Rough figures, taken from calculations and perturbed at random

Compound; Space group; System; Method; Remark; Result
wurtzite GaN; P63mc; nearest-neighbour configuration of Ge at a site normally held by Ga and O at a site normally held by N; approximate HSE06; -; +2/0 thermodynamic level (from VBM) 2.31 eV
4H-SiC; P63mc; vanadium at the Si position next to Ga at the Si position; approximate HSE06; -; (-/2-) CTL above the VBM 2.43 eV
HfO2; P21/c; interstitial Ag atoms in charge state +2, monoclinic, unpaired electrons: 1; approximate r2SCAN; -; migration enthalpy (within the (1 0 0) plane) 2.91 eV
Hf0.5Zr0.5O2 in hafnia's polar orthorhombic form, with Hf and Zr in alternate (001) planes; -; La_Zr-Y_Zr pair; approximate HSE06; -; binding energy of the -2 complex -0.42 eV
bixbyite In2O3; -; interstitial Zr atom in charge state +4; approximate r2SCAN; "In r2SCAN a form with the displaced host atom further from the guest, or the host further rearranged, lies up to 0.8 eV below the lowest compact form; The lowest form's or the saddle's largest moves, in the smaller cell and then in HSE06, add up to over 0.8 Å, so HSE06's value is less sure"; rate-limiting migration barrier (in all three dimensions) 1.78 eV
silicon; -; Al_Si-C_Si complex; approximate HSE06; -; E_B (neutral) 0.42 eV
BN; F-43m; Mg_B substitution paired with substitutional Si on the B sublattice; approximate HSE06; -; association energy for Mg_B(0) + Si_B(+1) → Mg_B–Si_B(+1) -0.25 eV
WS2; -; interstitial As atoms in charge state -1, bulk 2H; approximate HSE06; In r2SCAN a form with the displaced host atom further from the guest, or the host further rearranged, lies up to 0.3 eV below the lowest compact form; migration enthalpy (within the (0 0 1) plane) 0.88 eV
monoclinic ZrO2; -; In atom occupying a Zr site; approximate HSE06; the host may rearrange around In_Zr(+1); thermodynamic +1/0 level above the valence band 0.41 eV
zinc-blende GaAs; -; O in place of one As atom paired with Zn at a Ga site; approximate HSE06; "the host may rearrange around O_As–Zn_Ga(-2); at or just beyond a band edge in HSE06"; thermodynamic charge transition level (0/-2) from the valence band 1.22 eV
α-quartz SiO2; -; Al interstitial carrying total charge +1; approximate r2SCAN; -; migration barrier (along [0 0 1]) 1.34 eV
wurtzite AlN; -; O on N's site next to Zr on Al's site; approximate HSE06; -; binding energy of the neutral pair 1.55 eV
α-Al2O3; -; Mg_Al-Zn_Al complex; approximate HSE06; -; binding energy (attraction positive) for Mg_Al(-1) + Zn_Al(-1) → Mg_Al–Zn_Al(-2) -0.59 eV
Si3N4; -; As interstitial carrying total charge +1, β-phase; approximate r2SCAN; -; migration barrier (along [0 0 1]) 0.03 eV
α-quartz GeO2; P3121; nearest-neighbour configuration of the O monovacancy and the Ge vacancy; approximate HSE06; "v_Ge–v_O can rearrange into a lower defect; v_Ge can rearrange into a lower defect"; complex binding energy for total charge +1 3.82 eV
ZnSe; F-43m; vacancy-mediated Cl diffusion, zinc-blende, on Se's site, paired with a vacancy of Se, charge +1; approximate r2SCAN; -; migration energy (in all three dimensions) 2.23 eV
MgO; Fm-3m; B_Mg substitution next to Ga on the Mg site; approximate HSE06; B_Mg–Ga_Mg(-2) has rearranged away from the named sites; energy gain upon B_Mg(-1) + Ga_Mg(-1) → B_Mg–Ga_Mg(-2) 0.85 eV
crystalline InGaZnO4, with Ga and Zn ordered in rows; -; single F interstitial in the first coordination shell of the H interstitial; approximate HSE06; F_i can rearrange into a lower defect; energy lowering upon pairing, F_i(-1) + H_i(+1) → F_i–H_i(0) 0.88 eV